Note: every value here is a machine-learned estimate of the named method's result; none was calculated or measured. Some random noise has been added.

Turning to a complex of one vacancy and four Bi on adjoining lattice sites in Si (Fd-3m), the ML-estimated HSE06 total binding energy (energy released on assembling the neutral cluster from isolated neutral defects) amounts to about 7.0 eV.
The short answer is that the ML-estimated HSE06 attachment energy (one extra neutral interstitial joining a neutral cluster, positive if bound) for an extra Sc atom between lattice sites added to the vacancy-centred N3V cluster in Si is 3.02 eV.
When substitutional Ni next to a substitutional Se atom in silicon (remark: all defects neutral) is treated with ML-estimated HSE06, the defect-defect binding energy is 1.9 eV.
The short answer is that the ML-estimated HSE06 interstitial detachment energy (cost of moving the added interstitial far from the cluster, all species neutral) for germanium containing an extra Zr atom between lattice sites attached to a vacancy whose nearest neighbours include two In is 2.2 eV.
ML-estimated HSE06 incremental interstitial binding energy for one Cu atom in an interstitial position held at a vacancy whose nearest neighbours include three Zn in Ge (Fd-3m) (remark: all defects neutral): 2.01 eV.
According to ML-estimated HSE06, the pair binding strength (energy by which the neutral pair lies below its separate neutral constituents) for Co at an interstitial site and N at a site normally held by Si in adjacent positions in the SiGe, ordered as zinc blende (the real alloy is random) lattice equals 1.3 eV.
In this work, the neutral binding energy (referenced to the two isolated neutral defects, positive if pairing is favoured) for the nearest-neighbour configuration of Sn on a host lattice site and an extra Ag atom between lattice sites in Ge (Fd-3m) at the ML-estimated HSE06 level is about 0.3 eV.
Our ML-estimated HSE06 estimate of the interstitial detachment energy (cost of moving the added interstitial far from the cluster, all species neutral) for the complex formed when a single Hf interstitial joins a monovacancy with four Si substituted in its first shell in Ge is 3.78 eV.
The ML-estimated HSE06 data give the vacancy-dopant cluster binding energy (amount by which the neutral cluster lies below all its isolated neutral parts) for a dopant-vacancy complex of composition AlSe3V in Si as about 8.53 eV.
The ML-estimated HSE06 prediction for the defect-pair binding energy (all species neutral, positive for attraction) of S occupying one Si site paired with a single B interstitial at nearest-neighbour distance in SiGe, ordered as zinc blende (the real alloy is random) is 3.1 eV.
For the first-neighbour pair formed by Br substituting for Ge and an extra O atom between lattice sites in SiGe, ordered as zinc blende (the real alloy is random), the binding energy (drop in energy from two distant neutral defects to one neutral pair) at the ML-estimated HSE06 level of theory is 2.58 eV.
